Approximate values from a learned model for materials that may not exist:

Sc on Mg's site in MgS in F-43m was studied in ML-HSE06 (remark: further charges may be stable), where its transition level above valence band (+1/0) equals 3.80 eV.
Br replacing O in titanium(IV) oxide (TiO2) in No. 14 was studied in ML-HSE06 (remark: further charges may be stable), where its transition level above valence band (+1/0) equals 3.39 eV.
Within ML-r²SCAN+rVV10 with HSE06 band edges, a Gd-on-Ag antisite in AgGdTe2 in No. 166 (remark: further charges may be stable) is found to have a transition level above valence band (+1/0) of 1.23 eV.
The O vacancy in Ca7LaSc3O13 in No. 155 was studied in ML-HSE06 (remark: further charges may be stable), where its transition level above valence band (+1/0) equals 4.11 eV.